Surrogate-model predictions

[estimated r2SCAN+rVV10] NbP (001) with a RhSi (100) overlayer: W_sep = 4.41 J/m²
[estimated r2SCAN+rVV10] ZnSe₂ (110) with a Pt₆Si₅ (001) overlayer (remark: this method failed a lab check: work of separation): W_sep = 1.44 J/m²
[estimated r2SCAN+rVV10] TiN (100) with a PtSn₂ (110) overlayer: W_sep = 1.03 J/m²
[estimated r2SCAN+rVV10] MgTe₂ (100) with a BaTiF₆ (101̄0) overlayer: W_sep = 0.42 J/m²